# ML estimates for possibly hypothetical materials (not simulated directly)

- Ag<sub>12</sub>InSc<sub>4</sub> (Im-3m, cubic): ML-DFT-r2SCAN interband ε<sub>2</sub> at 1.5 eV 21.9
- GaSiAsO (P3m1, trigonal): ML-r²SCAN+rVV10 shifted to the HSE06 gap E<sub>onset</sub> (direct absorption, α = 1/μm) 2.28 eV
- VTi<sub>3</sub>Li<sub>8</sub>N<sub>8</sub> (P-3m1, trigonal): ML-DFT-r2SCAN Young's modulus of elasticity 291 GPa
- Cs3K2InCl7 (P3): ML-r²SCAN+rVV10 shifted to the HSE06 gap E<sub>onset</sub> (direct absorption, α = 1/μm) 2.58 eV